Approximate values: calculated results with some random noise added.

Approximate hybrid DFT (HSE06) metastable trap depth E_c − E_t (0/-) for C on Si's site next to interstitial H in beta-Si3N4 (P63/m): about 3.03 eV.
With exchange and correlation described by approximate hybrid DFT (HSE06), the metastable trap depth E_c − E_t (-/2-) for the carbon-titanium pair (C(Al)–Ti(Al)) in α-alumina (remark: C_Al–Ti_Al(-1) has rearranged away from the named sites) is 1.9 eV.
System: the magnesium-tantalum pair (Mg(Hf)–Ta(Hf)) in polar orthorhombic hafnium oxide (Pca21, orthorhombic); functional: approximate hybrid DFT (HSE06); metastable trap depth E_c − E_t (0/-): about 6.1 eV.
For the hydrogen-hydrogen pair (H(i)–H(i)) in AlN (aluminum nitride), the approximate hybrid DFT (HSE06) metastable trap depth E_c − E_t (2+/+) is 1.10 eV.
Entry for the boron-vacancy pair (B(Si)–v(N)) in beta-silicon nitride (remark: B_Si–v_N(-2) has rearranged away from the named sites): approximate hybrid DFT (HSE06) metastable trap depth E_c − E_t (-/2-) = 1.29 eV.
For a system consisting of the beryllium-hydrogen pair (Be(B)–H(i)) in h-boron nitride, the approximate hybrid DFT (HSE06) metastable trap depth E_c − E_t (0/-) is about 0.43 eV.
Approximate hybrid DFT (HSE06) puts the metastable trap depth E_c − E_t (3+/2+) for the carbon-titanium pair (C(O)–Ti(Hf)) in orthorhombic HfO2 (hafnium oxide) (Pca21, orthorhombic) at 3.78 eV.
Checked the approximate hybrid DFT (HSE06) metastable trap depth E_c − E_t (+/0) for the fluorine-vacancy pair (F(O)–v(O)) in hexagonal lanthanum oxide (P-3m1, trigonal) and got 0.1 eV.
Using approximate hybrid DFT (HSE06), we find that the metastable trap depth E_c − E_t (+/0) for the carbon-lithium pair (C(N)–Li(Ga)) in GaN (gallium nitride) (remark: C_N–Li_Ga can rearrange into a lower defect) is about 1.60 eV.
System: the aluminum-aluminum pair (Al(Zr)–Al(Zr)) in monoclinic zirconia (P21/c, monoclinic); functional: approximate hybrid DFT (HSE06); metastable trap depth E_c − E_t (-/2-): about 4.38 eV.
The predicted metastable trap depth E_c − E_t (+/0) for the carbon-titanium pair (C(O)–Ti(Hf)) in orthorhombic HfO2 (hafnium oxide) (Pca21, orthorhombic), using approximate hybrid DFT (HSE06), is about 3.32 eV.
If you need the metastable trap depth E_c − E_t (-/2-) for the nitrogen-nitrogen pair (N(O)–N(O)) in C-type yttrium oxide, approximate hybrid DFT (HSE06) gives about 2.95 eV.
Approximate hybrid DFT (HSE06) puts the metastable trap depth E_c − E_t (+/0) for N on O's site next to Si on In's site in bixbyite In2O3 (Ia-3) at about 0.84 eV.
